# Properties predicted by machine learning for known or invented materials

Task: estimate the ML-r2SCAN+rVV10 result for bilayer CrAgAs2Se6 (remark: this method failed a lab check).
Answer: separation work 0.298 J m⁻²

Task: estimate the ML-r2SCAN+rVV10 result for 2L-LaAgAs<sub>2</sub>Se<sub>6</sub> (remark: this method failed a lab check).
Answer: separation work 0.294 J m⁻²